Rough figures, taken from calculations and perturbed at random

Crystal  Space group  System  Functional  Remark  Result
α-GaN  -  complex formed by zinc incorporated on the gallium sublattice and arsenic incorporated on the nitrogen sublattice  approximate hybrid DFT (HSE06)  As_N–Zn_Ga can rearrange into a lower defect  binding energy (positive if they attract) (As_N(0) + Zn_Ga(-1) → As_N–Zn_Ga(-1)) 0.42 eV
monoclinic HfO2  P21/c  complex formed by titanium incorporated on the hafnium sublattice and calcium incorporated on the hafnium sublattice  approximate hybrid DFT (HSE06)  the host may rearrange around Ca_Hf–Ti_Hf(0); the host may rearrange around Ca_Hf(0)  binding energy (positive if they attract) (Ca_Hf(0) + Ti_Hf(0) → Ca_Hf–Ti_Hf(0)) 0.63 eV